Predictions of a model fitted to DFT:

Calculations on amorphous Zn63Ni20Mg17 oxide with ML-r2SCAN (remark: a learned potential made the glass) yield a static dielectric constant of 11.9.

Calculations on amorphous Cr60Al40 oxynitride with 26% N with ML-r2SCAN (remark: a learned potential made the glass) yield a static dielectric constant of 13.4.

Calculations on a-B0.51Na0.49O1.01 with ML-r2SCAN (remark: a learned potential made the glass) yield a static dielectric constant of 5.91.

With ML-r2SCAN, we obtain for amorphous silicon phosphorus oxynitride (P/(Si+P) = 0.38, N/(N+O) = 0.66) (remark: a learned potential made the glass) a static dielectric constant of 7.15.

With ML-r2SCAN, we obtain for amorphous silicon magnesium oxynitride (Mg/(Si+Mg) = 0.29, N/(N+O) = 0.3) (remark: a learned potential made the glass) a static dielectric constant of 7.22.

With ML-r2SCAN, we obtain for amorphous Si64B31Al5 oxynitride with 42% N (remark: a learned potential made the glass) a static dielectric constant of 5.27.

With ML-r2SCAN, we obtain for amorphous Si15Ge13Te52Se20 (remark: a learned potential made the glass) a static dielectric constant of 14.2.

With ML-r2SCAN, we obtain for amorphous Cr86Nb14 oxynitride with 18% N (remark: a learned potential made the glass) a static dielectric constant of 16.3.

Calculations on a-Zn0.8P0.18In0.02O1.28 with ML-r2SCAN (remark: a learned potential made the glass) yield a static dielectric constant of 10.8.

With ML-r2SCAN, we obtain for amorphous Co58Sr29Si8Ta5 oxide (remark: a learned potential made the glass) a static dielectric constant of 12.5.

With ML-r2SCAN, we obtain for a-Ge0.18Sb0.17Se0.65 (remark: a learned potential made the glass) a static dielectric constant of 13.0.

Calculations on amorphous calcium boron silicon oxynitride (B/(Ca+B+Si) = 0.31, Si/(Ca+B+Si) = 0.25, N/(N+O) = 0.19) with ML-r2SCAN (remark: a learned potential made the glass) yield a static dielectric constant of 9.2.